Rough figures, taken from calculations and perturbed at random.

For interfacial Al occupying Ga or In lattice sites in the In0.25Ga0.75As/GaAs(001) heterostructure (1.56×10¹⁴ cm⁻²), the partition energy E_part (in In0.25Ga0.75As − in GaAs) expected from approximate hybrid DFT (HSE06) is about 0.01 eV.
The approximate hybrid DFT (HSE06) value of the partition energy E_part (in In0.25Ga0.75As − in GaAs) for interfacial Si occupying Ga or In lattice sites in the In0.25Ga0.75As/GaAs(001) heterostructure (1.56×10¹⁴ cm⁻²) is -0.17 eV.
Q: What is the approximate DFT (r2SCAN) partition energy in Si0.5Ge0.5 relative to Si for Al incorporated on Ge or Si sites at the boundary between the Si0.5Ge0.5 layer and the underlying Si(001) (1.69×10¹⁴ cm⁻²) (remark: the alloy is an ordered stand-in)? A: about -0.47 eV.
The partition energy E_part (in AlAs − in GaAs) obtained with approximate hybrid DFT (HSE06) for interfacial Zn occupying Al or Ga lattice sites in the AlAs/GaAs(001) heterostructure (1.56×10¹⁴ cm⁻²) is about 0.26 eV.
